Machine-learning estimates, not calculations

Compound  Symmetry  Case  Theory  Remark  Result
monoclinic HfO2  -  nearest-neighbor pair of As substituting for Hf and an As_Hf substitution  surrogate HSE06  shallow levels aren't counted  energy of the 0/-2 transition above the valence band top 3.51 eV
wurtzite GaN  P63mc  As_Ga-H_i complex  ML-HSE06  -  binding energy (positive if they attract) (Fermi level at mid-gap) -0.33 eV
c-Si  -  complex of the Ga_Si substitutional defect and P substituting for Si at nearest-neighbour separation  surrogate HSE06  -  binding energy (positive if they attract) (Ga_Si(-1) + P_Si(+1) → Ga_Si–P_Si(0)) 0.78 eV
3C-SiC  -  substitutional Be on the Si site immediately neighbouring S at a site normally held by C  ML-predicted HSE06  shallow levels aren't counted  transition level above valence band (+1/0) 0.15 eV
diamond (C)  -  N_C substitution paired with interstitial oxygen  surrogate HSE06  -  binding energy, neutral complex from neutral partners 2.02 eV
Y2O3  Ia-3  interstitial B carrying total charge +3, bixbyite  estimated r2SCAN  -  rate-limiting migration barrier 2 eV
α-quartz SiO2  P3221  single N atom replacing O adjacent to the Al_Si substitutional defect  estimated HSE06  shallow levels aren't counted  -1/-2 ionization level above the VBM 5.37 eV
rutile TiO2  -  N on O's site next to W on Ti's site  ML-estimated HSE06  shallow levels aren't counted  ε(0/-1) above the valence band maximum 3.26 eV